Estimates, from a fitted model

For each compound: ML-estimated electrical resistivity [μΩ cm]; ML-estimated Knoop hardness [GPa]; ML-estimated formation enthalpy [eV atom⁻¹]; ML-estimated thermal conductivity [W m⁻¹ K⁻¹]; ML-estimated elastic modulus [GPa]
Zn2Re2O7: 284, 11.0, -1.7, 4.56, 210
Rh$_{0.95}$Ru$_{0.05}$: 7.5, 1.22, 0.02, 105, 360
Er$_3$TlGe$_3$Au$_3$: 109, 3.68, -0.69, 5.4, 110
Er$_7$Al$_2$Au$_2$: 135, 3.92, -0.58, 2.90, 90
Rh$_{1.08}$Ge$_{0.96}$Si$_{0.04}$: 110, 5.9, -0.57, 8.9, 180
Co$_5$B$_2$: 46.7, 11.7, -0.22, 19.7, 260
AgC$_2$Y: 59, 5.6, -0.12, 16.9, 120
Be$_3$CrSb$_3$: 113, 5.2, -0.04, 7.9, 120
LaPd$_2$Al: 37.2, 3.77, -0.9, 22.1, 80
Nb11Ni8: 74, 10.0, -0.20, 13.5, 230
Li$_2$CuSr: 16.7, 0.75, -0.05, 46.5, 22
LaAlNO: 64, 9.9, -2.5, 13.8, 180
Si$_4$Yb$_2$Zr$_3$: 84, 9.0, -0.9, 7.4, 170
Co$_3$Pb$_2$S$_2$: 374, 3.11, -0.27, 1.47, 90
CaFe$_3$As$_2$P: 208, 5.5, -0.56, 2.94, 110
HfVInC: 46.3, 5.2, -0.58, 21.4, 210
tetragonal NbGeAs (P4/nmm): 308, 5.4, -0.56, 7.7, 210
NbP0.0096C0.9504 (Fm-3m): 43.7, 19.1, -0.73, 62, 470
Rh$_4$Mo: 22.0, 4.22, -0.16, 38.9, 360
AlIr$_2$C: 39.8, 9.3, -0.35, 27.1, 240
cubic DyY$_{13}$ (Fm-3c): 93, 0.56, -0.07, 7.7, 60
Co$_9$Sn$_{0.85}$P$_{0.15}$: 31.5, 4.20, -0.04, 26.2, 200
GdP$_2$Os$_2$: 79, 7.1, -0.8, 14.2, 230
Cu3Zn3C: 31.2, 4.91, 0.02, 25.2, 130